Calculated results with some random noise added

Formula & Space group & System & Method & Remark & Result \\
\hline
4H-silicon carbide & P6₃mc & Fᵢ diffusion, q=+1 & approximate HSE06 & - & migration energy in the (0 0 1) plane 2.37 eV \\
h-boron nitride & - & complex formed by a substitutional C impurity at the N site and a vacancy on the B sublattice & approximate HSE06 & C_N–v_B(+1) can rearrange into a lower defect; C_N–v_B can rearrange into a lower defect; v_B can rearrange into a lower defect & E_bind for (C(N)-V(B))⁺ from C(N)⁺ + V(B)⁰ (> 0 is attractive) 5.56 eV \\
2H-WS2 & P63/mmc & Mo on W's site next to interstitial H & approximate HSE06 & - & E(0/−) - E_VBM 1.23 eV \\
cubic Y2O3 & Ia-3 & F on O's site next to Zr on Y's site & approximate HSE06 & - & E_bind for (F(O)-Zr(Y))⁺ from F(O)⁰ + Zr(Y)⁺ (> 0 is attractive) 0.08 eV \\
HfZrO₄ (HZO) & Pc & complex formed by a substitutional La impurity at the Zr site and a substitutional Y impurity at the Zr site, ordered alloy & approximate HSE06 & - & E_bind for Fermi energy at the conduction band edge (> 0 is attractive) -0.73 eV \\
zinc-blende gallium phosphide & - & complex formed by a substitutional S impurity at the P site and a vacancy on the Ga sublattice & approximate HSE06 & - & E_CBM - E(0/−) 1.86 eV \\
hexagonal lanthanum oxide & P3̄m1 & complex formed by a substitutional F impurity at the O site and a vacancy on the O sublattice & approximate HSE06 & - & E(−/2−) - E_VBM 5.56 eV \\
monoclinic ZrO2 & P21/c & In on Zr's site & approximate HSE06 & - & E(0/−) - E_VBM 0.53 eV \\
2H-molybdenum disulfide & P6₃/mmc & complex formed by a substitutional F impurity at the S site and a substitutional N impurity at the S site & approximate HSE06 & - & E_bind for Fermi energy at the valence band edge (> 0 is attractive) 0.96 eV \\
MgO & Fm-3m & Sc on Mg's site next to Sc on Mg's site & approximate HSE06 & - & E_bind for (Sc(Mg)-Sc(Mg))⁰ from Sc(Mg)⁰ + Sc(Mg)⁰ (> 0 is attractive) 0.62 eV \\
orthorhombic yttrium fluoride & Pnma & Tiᵢ diffusion, q=+2, unpaired electrons: 2 & approximate r²SCAN & - & barrier to migration in the [0 1 0] direction 1.72 eV \\
bixbyite indium oxide & - & complex formed by a substitutional Ge impurity at the In site and a substitutional Ge impurity at the In site & approximate HSE06 & - & E_bind for Fermi energy at the conduction band edge (> 0 is attractive) -1.09 eV \\
alpha-alumina & R3̄c & complex formed by a substitutional La impurity at the Al site and a vacancy on the O sublattice & approximate HSE06 & - & E_bind for neutral pair from neutral constituents (> 0 is attractive) 1.32 eV \\
alpha-quartz silica & - & complex formed by a substitutional Sn impurity at the Si site and the Na interstitial & approximate HSE06 & - & E_bind for neutral pair from neutral constituents (> 0 is attractive) 2.74 eV \\
monoclinic HfO2 & P21/c & Ba on Hf's site next to W on Hf's site & approximate HSE06 & the host may rearrange around Ba_Hf–W_Hf(+2) & E(2+/+) - E_VBM 0.52 eV \\
rhombohedral lanthanum aluminate & - & complex formed by a substitutional N impurity at the O site and a substitutional N impurity at the O site & approximate HSE06 & - & E(0/2−) - E_VBM 2.58 eV \\
wurtzite zinc oxide & - & complex formed by a substitutional Mg impurity at the Zn site and a substitutional Sn impurity at the Zn site & approximate HSE06 & - & E_bind for (Mg(Zn)-Sn(Zn))²⁺ from Mg(Zn)⁰ + Sn(Zn)²⁺ (> 0 is attractive) 0.46 eV \\
tetragonal tin monoxide & - & complex formed by a substitutional In impurity at the Sn site and a vacancy on the Sn sublattice & approximate HSE06 & - & E_bind for Fermi energy at the conduction band edge (> 0 is attractive) -0.09 eV \\
zinc-blende aluminum arsenide & F4̄3m & Inᵢ diffusion, q=+3 & approximate HSE06 & - & E_mig for 3D diffusion 1.77 eV \\
fluorite-type calcium fluoride & Fm3̄m & Beᵢ diffusion, q=+2 & approximate r²SCAN & - & E_mig for 3D diffusion 1.06 eV \\
β-gallium oxide & C2/m & complex formed by a substitutional Mg impurity at the Ga site and a vacancy on the Ga sublattice & approximate HSE06 & Mg_Ga–v_Ga(-4) may not be converged; Mg_Ga–v_Ga can rearrange into a lower defect; v_Ga can rearrange into a lower defect & E_bind for Fermi energy at the conduction band edge (> 0 is attractive) -0.76 eV \\
zinc-blende ZnTe & F4̄3m & Brᵢ diffusion, q=+1 & approximate r²SCAN & The final single points moved r2SCAN's barrier by -0.15 eV, so it depends on the k-points, or on which electronic state a run finds & E_mig for 3D diffusion 0.53 eV \\
InP & F-43m & vanadium migration by the interstitial mechanism, zinc-blende, charge +3, unpaired electrons: 2 & approximate r²SCAN & The program warned of excitonic_instability at the lowest form or on the highest hop, so an electronic state may not be the lowest & E_mig for 3D diffusion 0.86 eV \\
C-type scandium oxide & - & complex formed by a substitutional F impurity at the O site and a vacancy on the Sc sublattice & approximate HSE06 & - & E_bind for neutral pair from neutral constituents (> 0 is attractive) 4.05 eV \\
CuAu-type GaInAs₂ & - & complex formed by a substitutional Te impurity at the As site and a vacancy on the Ga sublattice, ordered alloy & approximate HSE06 & v_Ga can rearrange into a lower defect & E_bind for (Te(As)-V(Ga))²⁻ from Te(As)⁺ + V(Ga)³⁻ (> 0 is attractive) 1.26 eV \\
InGaZnO₄ (IGZO) & P2/m & complex formed by a substitutional Si impurity at the Ga site and a vacancy on the In sublattice, ordered alloy & approximate HSE06 & Si_Ga–v_In can rearrange into a lower defect & E_bind for (Si(Ga)-V(In))⁻ from Si(Ga)⁺ + V(In)²⁻ (> 0 is attractive) 0.59 eV \\
beta-Si3N4 & P63/m & Al on Si's site next to a vacancy of N & approximate HSE06 & - & E_CBM - E(0/−) 2.19 eV \\
diamond-cubic silicon & Fd3̄m & vacancy-assisted diffusion of substitutional In on Si sites, q=-1 & approximate HSE06 & In r2SCAN, at the lowest form, the triplet lies only +0.02 eV from the closed shell before it relaxes, and it has a path only in the smaller cell & E_mig for 3D diffusion 1.83 eV \\
ZrSiO₄ (zirconium silicate) & I4₁/amd & complex formed by a substitutional F impurity at the O site and a substitutional F impurity at the O site & approximate HSE06 & F_O–F_O(0) has rearranged away from the named sites; the host may rearrange around F_O–F_O(0); the host may rearrange around F_O–F_O(-1) & E(0/−) - E_VBM 6.28 eV \\
sphalerite zinc selenide & - & complex formed by a substitutional Cl impurity at the Se site and the H interstitial & approximate HSE06 & - & E_bind for neutral pair from neutral constituents (> 0 is attractive) 2.48 eV \\
α-gallium nitride & - & complex formed by a substitutional Mg impurity at the Ga site and a substitutional Mn impurity at the Ga site & approximate HSE06 & - & E_bind for (Mg(Ga)-Mn(Ga))²⁻ from Mg(Ga)⁻ + Mn(Ga)⁻ (> 0 is attractive) -0.56 eV \\
cubic diamond (carbon) & - & complex formed by substitutional S and the C self-interstitial & approximate HSE06 & the host may rearrange around S_C–C_i(-1) & E_bind for Fermi energy at the conduction band edge (> 0 is attractive) 5.2 eV \\